# Learned estimates of DFT results (not simulated directly)

[ML-r²SCAN+rVV10] orthorhombic Ce2YGaTe6 [Cmcm]: average electron effective mass = 1.04 m_0
[ML-DFT (r2SCAN)] monoclinic Bi6MoO9Cl6 [C2/m]: average electron effective mass = 1.42 m_0